Values estimated by a neural network for real and hypothetical materials (not first-principles results).

According to ML-DFT-HSE06, the (112) surface of NaCuTe [P4/nmm] (from the bulk band edges) has an E_vac − E_CBM of 2.38 eV. At the ML-DFT-HSE06 level, the (110) surface of Cd2ZnNaF7 [Imma] (from the bulk band edges) shows an E_vac − E_CBM of 3.62 eV. According to ML-DFT-HSE06, the (100) facet of MnCr2S4 [Fd-3m] (from the bulk band edges) has an E_vac − E_CBM of 4.43 eV. At the ML-DFT-r2SCAN level, the (010) surface of LaAuSe3 [Pbcm] (from the bulk band edges) shows an E_vac − E_CBM of 4.72 eV.